# Estimates from a network trained on simulations for possibly hypothetical materials

- AlCu2Te8Rh (P-1): ML-r2SCAN meta-GGA unscreened plasma frequency 2.3 eV
- ZnBaGePoO6 (C2/c): ML-HSE06 hybrid DFT predicted bandgap energy 4.1 eV